Ga(010) bonded to MgSiN₂(010) was studied in ML-r2SCAN+rVV10 with HSE06 band edges, where its n-type Schottky barrier height equals 2.74 eV.